compound; functional; remark; result
Ge0.90625Si0.09375/Al0.25In0.75P (substrate: GaAs(001)); ML-HSE06 + spin-orbit coupling; this method failed a lab check; CBO (In0.75Al0.25P relative to Si0.09375Ge0.90625) 0.21 eV
Ga0.3125In0.6875As/In0.1875Al0.75Ga0.0625As0.875Sb0.125 (substrate: InP(001)); ML-HSE06 + spin-orbit coupling; this method failed a lab check; CBO (In0.1875Al0.75Ga0.0625As0.875Sb0.125 relative to In0.6875Ga0.3125As) 0.94 eV
MgTe0.5625S0.4375/MgTe (substrate: GaSb(001)); ML-HSE06 + spin-orbit coupling; this method failed a lab check; CBO (MgTe relative to MgS0.4375Te0.5625) 0.33 eV
In0.25Al0.75As0.75P0.25/Al0.5625Ga0.4375As on GaAs(001); ML-HSE06 + spin-orbit coupling; this method failed a lab check; CBO (Al0.5625Ga0.4375As relative to In0.25Al0.75As0.75P0.25) 0.20 eV